Within ML-HSE06 hybrid DFT, the (010) surface of CaLa2Te4 (space group Cmcm) (from the bulk band edges) is found to have an IP of 5.17 eV.